* fluorite-structured CoSi2(110) with a Cr(110) overlayer: ML-r²SCAN+rVV10 (remark: this method failed a lab check) work of separation 4.38 J/m²
* β-tungsten, dilute Pt impurity: ML-r2SCAN heat of solution from its element -0.06 eV
* amorphous Si40Cu34Sr26 oxynitride with 45% N: ML-r²SCAN with HSE06's shift (remark: a learned potential made the glass; this method failed a lab check) estimated Tauc gap 3.46 eV
* Lu2SnSb2Te4Se3 (P-1), (1-13) surface: ML-r²SCAN+rVV10 ionization potential 5.10 eV
* MgIn11FeSe19 (Cmmm): ML-r²SCAN and r²SCAN+rVV10 static permittivity 19.9
* SiPtHf2(112) surface (Cmcm): ML-r2SCAN work function 4.17 eV
* bilayer GeAsSe: ML-r²SCAN+rVV10 (remark: this method failed a lab check) work of separation 0.272 J/m²
* Ca3V2O8 (P-1): ML-r²SCAN+rVV10 bulk modulus 87 GPa
* LuVBi2 (P3m1), neutral vanadium vacancy, V-rich regime: ML-r²SCAN+rVV10 defect formation energy 0.49 eV
* Sr2Al2TaNbO10 (P2/c): ML-HSE06 estimated band gap 5.02 eV
* AlNSeBr3 (P21/c): ML-HSE06 estimated band gap 2.68 eV
* Dy5Mo(BO3)6 (P-1): ML-r2SCAN (remark: 4f levels left out) estimated band gap 2.62 eV